Estimates, from a fitted model

Columns: ML-estimated bulk modulus [gigapascals]; ML-estimated formation enthalpy [eV per atom]; ML-estimated average atomic volume [Å³]; ML-estimated melting temperature T_m [K]; ML-estimated thermal conductivity [W/(m K)]
Mo3AsN, 264 -0.30 13.3 1900 17.3
Al10ScCo2 intermetallic, 109 -0.40 15.7 1400 26.3
SmZr2Mn2 intermetallic, 76 -0.11 21 1400 4.83
AgAs2 (silver arsenide), 65 0.01 21 880 3.97
Sn2Mo intermetallic, 117 -0.05 20 1500 6.6
Ga0.2TePb0.8, 36.8 -0.37 32 1100 1.09
Zn3Ga2Si6O18, 138 -2.73 12.3 1700 4.77
cubic Sb2CdO4 (space group Fd-3m, #227), 48.4 -1.45 16.3 1000 1.82
C0.3Si0.7, 155 -0.04 13.2 1800 60
Sm2Mn2O7 (samarium manganese oxide), 198 -2.89 11.4 2000 3.93
ZrTiTeO6, 101 -2.69 12.8 1600 1.80
Eu4Mg2CrSb5 (europium magnesium chromium antimonide), 41.1 -0.92 30 1400 1.29
As2Ru4Pb, 160 -0.10 16.0 1500 6.8
FeCrAsS, 97 -0.49 14.6 1400 5.6
KIn2Te2HS2, 23.0 -0.63 29 780 0.83
TmTe2.99Rh0.01, 47.5 -0.93 29 1300 25.1
Al0.99Fe0.01N (aluminum iron nitride), 215 -1.64 10.4 2800 115
InAlO3 (indium aluminum oxide), 210 -2.68 10.7 2200 13.7
Be3Sn intermetallic, 87 0.09 13.1 1300 45.2
Nb3BiO9, 112 -2.52 12.9 1500 1.48
HoO2GeC, 94 -1.92 14.7 1500 7.2
Sr2HfV2O9 (strontium hafnium vanadium oxide), 79 -3.10 14.4 1700 2.04
RuSO, 224 -0.99 12.3 1700 13.4
Co0.67Zn0.33O (cobalt zinc oxide), 167 -1.43 10.0 1700 5.3
hexagonal Ti3Si0.4Ge0.6C2 (space group P6_3/mmc, #194), 174 -0.90 12.1 2500 31.9
Y6MnSi5 (yttrium manganese silicide), 92 -0.86 22 2000 2.92
Ti2Fe2O7, 197 -2.57 10.6 1800 5.8
BaMn6GaSi3 (barium manganese gallium silicide), 89 -0.33 16.2 1500 3.34
La2MgS4 (lanthanum magnesium sulfide), 67 -2.24 23 1700 1.51
ScRh2 intermetallic, 180 -0.66 16.0 1900 22.0
Na2CoF4 (sodium cobalt fluoride), 57 -2.72 12.3 1100 2.53
InSiTe, 32.9 -0.27 29 970 5.8